Surrogate-model predictions for possibly hypothetical materials (not calculations)

Within ML-r²SCAN+rVV10, a (110)-oriented surface of CaAsP₄ [P2₁/m, monoclinic] is found to have a specific surface energy of 0.7 J/m².

the Au(001)/orthorhombic perovskite-structured LaScO₃(001) interface was studied in ML-r²SCAN+rVV10 (remark: this method failed a lab check), where its ideal work of separation (W_sep) equals 1.0 J/m².

Within ML-r²SCAN+rVV10 with HSE06 band edges, an antimony atom occupying a tellurium lattice site in Cs₃AgTe [P4/nmm, tetragonal] (under the most favorable growth conditions for the defect) (remark: further charges may be stable) is found to have a formation energy (E_F = E_g/2) of 0.7 eV.

amorphous Si78Zr11Al11 oxynitride with 74% N was studied in ML-r²SCAN+rVV10 (remark: a learned potential made the glass), where its mass density (ρ) equals 3.3 g cm⁻³.

Cs3K3Zn4F14 [P21/c] was studied in ML-DFT-HSE06, where its estimated E_g equals 6.7 eV.

KLi₂Cu₃As₂ [R3̄m, rhombohedral] was studied in ML-DFT-HSE06, where its estimated E_g equals 0.8 eV.

Within ML-r²SCAN+rVV10, a-(SiO₂)₀.₇₃₄(Ta₂O₅)₀.₁₉₆(Al₂O₃)₀.₀₇ (remark: a learned potential made the glass) is found to have an energy of formation of -3.0 eV/atom.

A neutral gallium-site vacancy in Ru₆Ga₅ [C2/m, monoclinic] (Ga-rich) was studied in ML-DFT-r2SCAN, where its formation enthalpy equals 2.1 eV.

a-(ZrO₂)₀.₆(HfO₂)₀.₄ was studied in ML-r²SCAN+rVV10 (remark: a learned potential made the glass), where its E equals 144 GPa.

Ga₃Al₂As₃S₃ [Imm2, orthorhombic] was studied in ML-DFT-r2SCAN (remark: without LO-TO splitting), where its top zone-centre optical mode equals 454 1/cm.

Within ML-r²SCAN with HSE06's shift, a-(SiO₂)₀.₆₅₈(La₂O₃)₀.₂₆₂(B₂O₃)₀.₀₈₁ (remark: a learned potential made the glass; this method failed a lab check) is found to have an estimated band gap energy by the Tauc method of 6.4 eV.

CaLaNb₂O₆ [Pmn2₁, orthorhombic] was studied in ML-r²SCAN+rVV10, where its compression modulus equals 185 GPa.

Within ML-r²SCAN+rVV10, two-layer NbCsTe₄ (remark: this method failed a lab check) is found to have an interfacial work of separation of 0.30 J/m².

RbThAgSe3 [Cmcm] was studied in ML-DFT-HSE06, where its estimated E_g equals 2.8 eV.

Within ML-r²SCAN+rVV10, the Hf(0001)–single-layer MoSe₂ interface is found to have a work of separation without relaxation of 2.1 J/m².

Within ML-DFT-r2SCAN, a neutral ruthenium-site vacancy in Gd₅Ru₂ [C2/c, monoclinic] (Ru-rich) is found to have a formation enthalpy of 1.5 eV.

Within ML-r²SCAN+rVV10, from the Fermi surface, LiAs₂Se₄ [Fd3̄m, cubic] is found to have a mean plasma energy ħω_p of 2.5 eV.

Within ML-DFT-r2SCAN, Ba₂GdNbO₆ (barium gadolinium niobate) [I4/m, tetragonal] is found to have an ε_∞ of 4.5.

Within ML-DFT-r2SCAN, V₂Re₂Pt₂N₅ [I4mm, tetragonal] is found to have an E_form of -0.5 eV/atom.

Within ML-r²SCAN+rVV10, Na₃PuBi₄Se₄ [Pnma, orthorhombic] is found to have a compression modulus of 31 GPa.

A (331)-oriented surface of Heusler Co₂VSi was studied in ML-DFT-r2SCAN, where its work function φ equals 4.4 eV.

Within ML-r²SCAN+rVV10 with HSE06 band edges, orthorhombic CsO(011) on top of cubic ZnTe(110) is found to have a VBO (CsO − ZnTe) of 1.2 eV.

a Mo₃Pt gate on amorphous ZrO₂, interfacial oxygen 4.5 nm⁻² was studied in ML-DFT-r2SCAN (remark: a learned potential made the glass; this method failed a lab check), where its effective work function equals 4.5 eV.

Mn2N [P-31m] was studied in ML-DFT-r2SCAN, where its estimated E_g equals 0.0 eV.